Approximate values from a learned model for known or invented materials (not calculations).

compound & space group & case & theory & remark & result \\
\hline
IrZrB$_2$ & Pnma, no. 62 & (201) surface & ML-DFT (r2SCAN) & - & surface energy σ 2.5 J/m² \\
CrIn$_2$BiO$_6$ & R3, no. 146 & (0001) surface & ML-DFT (r2SCAN) & - & VBM depth below vacuum 4.2 eV \\
a-(Al$_2$O$_3$)$_{0.661}$(MgO)$_{0.186}$(SiO$_2$)$_{0.119}$(Y$_2$O$_3$)$_{0.034}$ & - & - & ML-hybrid DFT (HSE06) & a learned potential made the glass & estimated bandgap energy with band tails included 5.2 eV \\
BiYXe$_2$F$_{18}$ & Cm, no. 8 & - & ML-r2SCAN+rVV10 & - & effective mass of electrons 5 m_0 \\
SnZnSbAs & Cc, no. 9 & Ga at the Zn position & ML-r2SCAN+rVV10 with HSE06 band edges & further charges may be stable & (1+/0) thermodynamic transition level above the valence band edge 0.5 eV \\
film of bct In(101) on rhombohedral Sb$_2$Te$_2$Se(0001) & - & - & ML-r2SCAN+rVV10 & this method failed a lab check & W$_{sep}$ 0.4 J/m² \\
amorphous Mo51Si28Hf21 oxide & - & - & ML-r2SCAN+rVV10 & a learned potential made the glass & E-modulus 54 GPa \\
Al$_{0.5}$Ga$_{0.5}$As$_{0.8125}$Sb$_{0.1875}$/Al$_{0.875}$Ga$_{0.125}$As$_{0.6875}$Sb$_{0.3125}$ on InP(110) & - & - & ML-HSE06 + SOC & this method failed a lab check & valence-band edge of Al$_{0.5}$Ga$_{0.5}$As$_{0.8125}$Sb$_{0.1875}$ above that of Al$_{0.875}$Ga$_{0.125}$As$_{0.6875}$Sb$_{0.3125}$ 0.1 eV \\
Ir$_3$CrTe$_6$ & P6$_3$22, no. 182 & Cr–Ir exchange defect, charge: 0 & ML-DFT (r2SCAN) & - & antisite pair formation energy (nearby sites) 0.5 eV \\
SrMoO3 & R-3c & - & ML-r2SCAN+U & - & mean linear CTE at 300 K 7 10⁻⁶/K \\
SnZn$_4$Sc$_5$ & I$\bar{4}$2d, no. 122 & - & ML-DFT (r2SCAN) & - & bulk modulus B$_0$ 79 GPa \\
Fe$_3$Ga$_3$Sr$_3$O$_{14}$ & P321, no. 150 & (10$\bar{1}$0) surface & ML-DFT (r2SCAN) & - & electron work function 5.6 eV \\
Na2MgGeO4 & P31m & - & ML-DFT (r2SCAN) & without LO-TO splitting & highest optical phonon frequency at Γ 790 1/cm \\
Ni$_{12}$CrNb$_3$Ta$_5$ & I2$_1$2$_1$2$_1$, no. 24 & - & ML-hybrid DFT (HSE06) & - & estimated VBM–CBM gap 0.0 eV \\
Pnnm RuAs2(101) on F-43m CdSe(110) & - & - & ML-r2SCAN+rVV10 with HSE06 band edges & - & valence-band edge of RuAs$_2$ above that of CdSe 0.9 eV \\
GaAlSeS & P63mc & - & ML-hybrid DFT (HSE06) & - & estimated VBM–CBM gap 2.2 eV \\